POF (Cc); ML-r²SCAN+rVV10 and r²SCAN; highest electromechanical coupling k² in the thickness-shear mode 9.7 %
SrBa2B2S6 (C2/m), Mg atom occupying a Sr lattice site, in the growth that favours it most; ML-r²SCAN+rVV10 with HSE06 band edges (remark: further charges may be stable); defect formation energy at the valence band maximum (q = -1) 3.47 eV
MnCu7 (Fm-3m); ML-DFT (r2SCAN); E_ZPE 31.3 meV atom⁻¹
FrSb4O6I (P6/mmm); ML-r²SCAN+rVV10 shifted to the HSE06 gap; estimated onset energy in excess of the band gap Eg 0.468 eV